The numbers that follow are not calculations or measurements: all are machine-learned estimates of what the specified method would give. Some random noise has been added.

Turning to a single B atom replacing Si at the interface of SiGe(100) with an overlayer of V5Si3 (remark: an idealized interface), the ML-estimated r2SCAN meta-GGA interface segregation energy (lowest-energy interface site minus semiconductor bulk site) amounts to -2.0 eV.
In this work, the complex binding energy (neutral pair from neutral constituents, positive = bound) for Feᵢ–Coᵢ in zinc-blende SiGe (F4̄3m, #216, chemically ordered alloy) at the ML-estimated HSE06 hybrid DFT level is 0.7 eV.
Within the ML-estimated r2SCAN meta-GGA approximation, the relaxed separation work (lower of the values for leaving the impurity on the film or on the substrate) for the Ga(010)/molybdenum disilicide-structured WSi2(101) interface with 12.3 O atoms per square nanometre (remark: not checked against measurements) takes the value 0.8 J m-2.
In the case of YSn3 on Ge(100) with the Zn interstitial at the interface (remark: an idealized interface), the bulk-to-interface transfer energy (dopant energy at the best interface site minus that in the semiconductor) from ML-estimated r2SCAN meta-GGA is -2.02 eV.
